Task: estimate the ML model of a dielectric-dependent hybrid + SOC result for the junction between β-(Al$_{0.625}$Ga$_{0.375}$)$_{2}$O$_{3}$ and β-Ga$_{2}$O$_{3}$ on a (001) β-Ga$_{2}$O$_{3}$ substrate (remark: this method failed a lab check).
Answer: valence band step from β-Ga$_{2}$O$_{3}$ to β-Al$_{1.25}$Ga$_{0.75}$O$_{3}$ -0.18 eV

Q: What does ML-r2SCAN give for a dilute Ge solute in Mg [P63/mmc]?
A: The heat of solution with respect to the pure elemental solute is -0.24 eV.

Q: What does ML-r²SCAN+rVV10 with HSE06 band edges give for rock-salt TbN(100) on a tetragonal SnO$_{2}$(110) substrate (remark: 4f levels left out)?
A: The valence band step from SnO$_{2}$ to TbN is 3.23 eV.

Q: What does ML-r²SCAN with HSE06 band edges give for N$_{O}$ in ordered Cd$_{0.5}$Mg$_{0.5}$O [Pna2$_{1}$] (remark: further charges may be stable)?
A: The (0/-1) acceptor level above the valence band is 2.26 eV.

Task: estimate the ML-r²SCAN+rVV10 result for Rb$_{2}$Sr$_{6}$Ga$_{6}$Se$_{6}$Br$_{17}$Cl$_{3}$ [Cm].
Answer: predicted E$_{gap}$ 3.07 eV

Task: estimate the ML-r2SCAN result for the (113) surface of LaNiBiO [P4/nmm].
Answer: specific surface energy 0.70 J m⁻²

Q: What does ML-r2SCAN give for AuSn(110) [Pm$\bar{3}$m]?
A: The NH$_{3}$ adsorption energy (r2SCAN) is -0.50 eV.

Q: What does ML-r²SCAN+rVV10 give for Cu$_{3}$InTiTe$_{4}$(101) [P2$_{1}$/m]?
A: The ionization potential is 4.70 eV.

Task: estimate the ML-r2SCAN result for NdP$_{2}$(100) [P2$_{1}$/c].
Answer: WF 3.68 eV

Q: What does ML-r²SCAN+U and HSE06 give for FeHfF6 [P-1]?
A: The electronic dielectric constant is 2.11.

Q: What does ML-r²SCAN+U give for RbBaBiF6 [P3] (remark: without LO-TO splitting)?
A: The highest-frequency Γ mode without LO–TO splitting is 392 1/cm.

Task: estimate the ML-r²SCAN+rVV10 with HSE06 band edges result for Fm-3m Al(110) on Fm-3m CsF(100) (remark: this method failed a lab check).
Answer: n-type SBH 1.41 eV

Task: estimate the ML-r2SCAN result for the (010) surface of BaAl2B2O7 [Cmcm] (from the bulk band edges).
Answer: ionization potential 6.05 eV

Q: What does ML-r²SCAN+rVV10 with HSE06 band edges give for the rutile-type TiO$_{2}$(110)–Cu$_{3}$Au(111) interface?
A: The n-type SBH is 0.50 eV.

Q: What does ML-r²SCAN+rVV10 give for Zr2VCuTe7 [P-1]?
A: The bare plasma frequency ω$_{pl}$ is 1.70 eV.

Q: What does ML-RPBE give for the (01-13) surface of PdTiTe2 [P-3m1]?
A: The E$_{ad}$ of C using RPBE is 3.61 eV.

Q: What does an ML model of the study of adsorption in HSE06+D4 (starting from r²SCAN's structures) give for the (001) surface of ZrPd2SnSb2 [P-4m2]?
A: The NH$_{3}$ adsorption energy (HSE06+D4) is -0.92 eV.

Task: estimate the ML-r²SCAN with hybrid band edges result for the interface between amorphous Tm$_{0.9}$Zr$_{0.1}$O$_{1.55}$ and Si (remark: a learned potential made the glass; this method failed a lab check; 4f levels left out).
Answer: conduction band step from Si to Tm$_{0.9}$Zr$_{0.1}$O$_{1.55}$ 1.67 eV

Task: estimate the ML-r2SCAN result for F$_{S}$ in WS$_{2}$ [P6$_{3}$/mmc] (remark: further charges may be stable).
Answer: (+1/0) donor level above the valence band 0.66 eV

Task: estimate the ML-r²SCAN+rVV10 result for the CaTiO$_{3}$(001)–Ni(001) interface (remark: this method failed a lab check).
Answer: separation work 1.58 J m⁻²

Task: estimate the ML-r2SCAN result for the NbPtSi/CdS(0001) metal-semiconductor junction.
Answer: interfacial energy per unit area (γ$_{int}$) 0.96 J m⁻²

Q: What does ML-r²SCAN+rVV10 give for Hf$_{4}$MoW$_{9}$Se$_{30}$ [P$\bar{6}$2c]?
A: The predicted E$_{gap}$ is 0.37 eV.

Task: estimate the ML-HSE06 result for Rb3Ga2AlTe6 [C2/c].
Answer: predicted E$_{gap}$ 2.18 eV

Task: estimate the ML-r²SCAN+U+rVV10 result for LiSr$_{2}$Mg$_{12}$Ni$_{4}$AlO$_{20}$ [P$\bar{1}$].
Answer: mean hole effective mass m$_{h}$* 3.3 m0